Note: every value here is a machine-learned estimate of the named method's result; none was calculated or measured. Some random noise has been added.

At the ML-estimated r2SCAN level, the segregation energy (negative when the best interface site is more stable than a site inside the semiconductor) for one Sn atom in place of a host Si atom at the interface between CoSi2 and Si(111) (remark: an idealized interface) is 0.0 eV.
With the ML-estimated r2SCAN functional, the bulk-to-interface transfer energy (dopant energy at the best interface site minus that in the semiconductor) for the Ag3Sn (relaxed from COD 9011118)/Ge(001) heterointerface hosting substitutional B on the Ge site (remark: an idealized interface) works out to -0.2 eV.
The ML-estimated r2SCAN+rVV10 prediction for the separation energy per unit area (after relaxation, impurity kept on the side that minimizes the energy) of a film of Au(111) on rock salt-type TiN(001) with an amount of C equivalent to 1 ML at the interface (remark: this method has passed no lab check, and failed one on pairs that react) is about 0.3 J/m².
The short answer is that the ML-estimated r2SCAN interfacial segregation energy (energy at the preferred interface site, taking the semiconductor interior as zero) for the Sn-on-Si substitution where Nb meets Si(001) (remark: an idealized interface) is 0.1 eV.
The ML-estimated r2SCAN prediction for the relaxed film-substrate work of separation of the NiAl(110)/molybdenum disilicide-type MoSi2(001) interface with S impurities at 1.3e15 cm⁻² (remark: not checked against measurements) is 1.9 J/m2.
If ML-estimated r2SCAN is used for substitutional N at the buried interface of Ru2Si-covered SiGe(110) (remark: an idealized interface), the resulting interface segregation energy is -1.2 eV.
Note that the ML-estimated HSE06 binding energy (cost of moving the two defects far apart, all species neutral) for a single Na atom replacing Si next to Zr at a site normally held by Ge in SiGe is 2.2 eV.
